Output of a DFT surrogate for materials that may not exist (not calculations).

Compound, Space group, Functional, Modulus of rigidity (G) [GPa]
monoclinic ScIn5S4, Pm, ML-r²SCAN+rVV10, 13.2
hexagonal Y3Rh9Sn3B2, P-62m, ML-PBEsol, 80